ML-r²SCAN+rVV10 gives Si2La5 in P21/m a predicted band-gap energy of 0.0 eV.
ML-r2SCAN predicts that Na3Zn2Ga4 in P-62m has a predicted band-gap energy of 0.0 eV.
ML-r2SCAN gives Ba5Ge3O in P63/mcm, #193 a predicted band-gap energy of 0.0 eV.
ML-r2SCAN gives Sr2Pd3GaGe4 in P-4m2 a predicted band-gap energy of 0.0 eV.